Estimates, from a fitted model

Columns: ML-estimated linear thermal expansion coefficient [10⁻⁶/K]; ML-estimated melting point [K]; ML-estimated elastic modulus E [GPa]
Zn2O4Se, 14.4 1063 59
K2O5Ti2, 13.1 1417 92
orthorhombic Al1.996Fe0.004GeO5 (space group Pnnm, no. 58), 6.8 1941 225
CsRb3YbFe3Se8, 20.7 1152 28.1
ordered SbTe1.5S4.5, 17.8 681 32.0
Ba2YAlO5, 9.8 2077 133
Y3SiTi3Au2, 10.9 1665 107
Yb2Ti9B12Ir9C3, 7.4 2187 335
YAu2, 14.0 1808 123